Machine-learning estimates, not calculations

## hexagonal boron nitride, diffusion of the I_N-V_N complex, singly negative
ML-DFT (r2SCAN) results
migration barrier: 5.71 eV

## rock salt titanium monocarbide, diffusion of the Zr_Ti-V_Ti complex
estimated DFT (r2SCAN) results
migration barrier: 5.11 eV

## cubic gallium(III) arsenide, oxygen in an interstitial position complexed with a barium-on-gallium substitution (O_i–Ba_Ga)
ML-estimated hybrid DFT (HSE06) results
E_bind ((Ba_Ga–O_i)′ from Ba_Ga′ + O_i^×, energy released on pairing): 0.35 eV

## wurtzite aluminum nitride, titanium-on-aluminum substitution complexed with an indium-on-aluminum substitution (TiAl–InAl)
estimated hybrid DFT (HSE06) results
remark: shallow levels aren't counted
ε(0/-) − E_v: 4.9 eV

## wurtzite beryllia, copper hopping between interstitial positions, doubly positive
surrogate DFT (r2SCAN) results
migration barrier: 0.84 eV

## zinc blende aluminum arsenide (space group F-43m), chlorine-on-arsenic substitution complexed with a carbon-on-aluminum substitution (ClAs–CAl)
ML-estimated hybrid DFT (HSE06) results
remark: shallow levels aren't counted
ε(3+/2+) − E_v: 0.32 eV

## alpha-gallium(III) nitride, lanthanum-on-gallium substitution complexed with a beryllium-on-gallium substitution (LaGa–BeGa)
estimated hybrid DFT (HSE06) results
E_bind ((Be_Ga–La_Ga)′ from Be_Ga′ + La_Ga^×, energy released on pairing): 0.36 eV

## rock salt magnesia, manganese in an interstitial position complexed with a nitrogen-on-oxygen substitution (Mn_i–N_O)
ML-estimated hybrid DFT (HSE06) results
E_bind ((N_O–Mn_i)^•• from N_O^× + Mn_i^••, energy released on pairing): 1.99 eV

## bixbyite indium sesquioxide, tin-on-indium substitution complexed with an iron-on-indium substitution (SnIn–FeIn)
surrogate hybrid DFT (HSE06) results
remark: shallow levels aren't counted
ε(+/0) − E_v: 2.1 eV

## rhombohedral yttrium oxyfluoride, nitrogen hopping between interstitial positions, triply positive
ML-estimated DFT (r2SCAN) results
migration barrier: 1.22 eV

## bcc tungsten, diffusion of the Sb_W-V_W complex
surrogate DFT (r2SCAN) results
migration barrier: 2.28 eV

## 3C-silicon carbide, phosphorus hopping between interstitial positions, net charge 0
ML-predicted hybrid DFT (HSE06) results
migration barrier: 1.57 eV